All results below come from a machine-learned surrogate that estimates what the named method would give; none is a calculation or measurement. Some random noise has been added.

Q: What is the ML-predicted HSE06 binding energy (positive if they attract) (between neutral defects) for the (B_i–Na_Cu) defect complex in cuprite (dicopper oxide)? A: 0.9 eV.
For a sodium interstitial neighboring a carbon vacancy in 3C-silicon carbide, ML-predicted HSE06 gives the pair binding energy (neutral defects, energy released on pairing) as 3.61 eV.
ML-predicted HSE06 pair binding energy (neutral pair from neutral constituents, positive if bound) for a complex of a Cu atom occupying a La lattice site and a Ca atom occupying a La lattice site in A-La₂O₃: about 0.2 eV.
Density functional theory with ML-predicted HSE06 puts the binding energy for neutral defects (positive if bound) for Si$_\text{O}$–S$_\text{i}$ in monoclinic ordered Hf$_{0.5}$Zr$_{0.5}$O$_2$ (Pc, ordered mixed crystal) at 3.7 eV.
